Rough figures, taken from calculations and perturbed at random

α-Al2O3, Hf_Al-V_O pair by approximate HSE06 -> binding energy of the complex formed via Hf_Al(-1) + v_O(-1) → Hf_Al–v_O(-2) 3.44 eV
polar orthorhombic HfO2, Zr at a site normally held by Hf with the Y-on-Hf substitution as its nearest neighbour by approximate HSE06 -> binding energy of the neutral pair 0.29 eV